Output of a DFT surrogate for real and hypothetical materials (not calculations).

BaCuSe4Tc2 (I-42m), neutral Cu vacancy (VCu), Cu-rich
functional: ML-r2SCAN
formation energy: 0.04 eV

amorphous Si68Al17Na15 oxide
functional: ML-r2SCAN+rVV10
remark: a learned potential made the glass
formation energy: -2.96 eV/atom

FeOCl (iron oxychloride) (Pca2_1), (001) face, from the bulk band edges
functional: ML-HSE06
ionization energy: 8.72 eV

ZnSiAs2 (zinc silicon arsenide) (I-42d), Ge substituting for As (GeAs)
functional: ML-HSE06
remark: further charges may be stable
transition level above valence band (0/-1): 0.37 eV

LaYSiOx glass (La:Y:Si = 52:24:24)
functional: ML-HSE06
remark: a learned potential made the glass
estimated gap with tail states: 5.26 eV

Zr5GaBi3 (P63/mcm)
functional: ML-r2SCAN
shear modulus: 64 GPa

F8LiMg2Rh (P-3m1), (10-10) face, from the bulk band edges
functional: ML-r2SCAN
ionization energy: 7.30 eV

C10H24CdF2N4S2 (P-1)
functional: ML-HSE06
electronic permittivity: 2.63

As3Ba8K4O4Sb (Pmm2)
functional: ML-r2SCAN+rVV10
shear modulus: 19.3 GPa

KTa0.5Sb0.5O3/KTaO3 on KTaO3(001)
functional: an ML model of a dielectric-dependent hybrid + SOC
remark: this method failed a lab check
hole barrier from the first layer into the second: -0.30 eV

cubic Ir(100) deposited on cubic NbRuSb(110)
functional: ML-r2SCAN+rVV10
remark: this method failed a lab check
work of separation: 4.89 J/m²

GdO6Rb3Sc2 (C2/m)
functional: ML-r2SCAN
bulk modulus: 98 GPa